Estimates, from a fitted model

Mo0.4Ni0.6 (R-3m) has an ML-estimated Young's modulus of 275 GPa at room temperature.